These calculated values have been blurred a little, so none is exact

We ran approximate HSE06 on a Ga_i interstitial beside B on the Ga site in wurtzite GaN (remark: the host may rearrange around B_Ga–Ga_i(-1)) and found that its binding energy (attraction positive) for B_Ga(0) + Ga_i(+1) + 2 e⁻ → B_Ga–Ga_i(-1) is 3.89 eV. We ran approximate HSE06 on the nearest-neighbour pair of N occupying one C site and substitutional Si on the C site in 4H-SiC and found that its binding energy (positive if they attract) (N_C(+1) + Si_C(0) → N_C–Si_C(+1)) is 0.07 eV. When Pt on Si's site next to interstitial O in silicon is calculated with approximate HSE06, the complex binding energy for total charge 0 is 0.59 eV. When the nearest-neighbour pair of C substituting for N and Hf substituting for Al in wurtzite AlN is calculated with approximate HSE06, the E_B (neutral) is 4.27 eV. When Ga on Hf's site next to Sc on Hf's site in Hf0.5Zr0.5O2 in hafnia's polar orthorhombic form, with Hf and Zr in alternate (001) planes is calculated with approximate HSE06, the fixed-charge binding energy for Ga_Hf(-1) + Sc_Hf(-1) → Ga_Hf–Sc_Hf(-2) is -0.18 eV. We ran approximate HSE06 on a nearest-neighbor pair of F on the O site and a F_O substitution in α-Al2O3 and found that its charge-neutral pair binding energy is 2.68 eV. We ran approximate HSE06 on the C_O-H_i complex in polar orthorhombic HfO2 and found that its binding energy (positive if they attract) (C_O(-2) + H_i(-1) → C_O–H_i(-3)) is 0.36 eV.